Within ML-DD-RSH-CAM, a Cd atom occupying a C lattice site in triclinic C10H6AgNO2 [P-1] (remark: further charges may be stable) is found to have an E(1-/0) - E_VBM of 3.07 eV. Within ML-DFT-HSE06, a Nb atom occupying a Hf lattice site in rhombohedral HfS2 [R-3m] (remark: further charges may be stable) is found to have an E(1-/0) - E_VBM of 1.52 eV. Within ML-r2SCAN+rVV10 with HSE06 band edges, Cd on In's site in InP [F-43m] (remark: further charges may be stable) is found to have an E(1-/0) - E_VBM of 0.05 eV. The F self-interstitial in trigonal Ba7I2F12 [P-3m1] was studied in ML-DFT-HSE06 (remark: further charges may be stable), where its E(1-/0) - E_VBM equals 0.97 eV. A vanadium atom occupying a Ga lattice site in monoclinic La2GaN3 [C2/c] was studied in ML-DFT-HSE06 (remark: further charges may be stable), where its E(1-/0) - E_VBM equals 2.59 eV. Within ML-r2SCAN+rVV10 with HSE06 band edges, a Bi-site vacancy in monoclinic BiSb7Te12 [C2/m] (remark: further charges may be stable) is found to have an E(1-/0) - E_VBM of 0.00 eV. An Au atom occupying an O lattice site in tetragonal LuVO4 [I41/a] was studied in ML-r2SCAN with HSE06 band edges (remark: further charges may be stable), where its E(1-/0) - E_VBM equals 3.21 eV. Within ML-r2SCAN with HSE06 band edges, an O-site vacancy in cubic Gd2O3 [Ia-3] (remark: further charges may be stable) is found to have an E(1-/0) - E_VBM of 5.08 eV.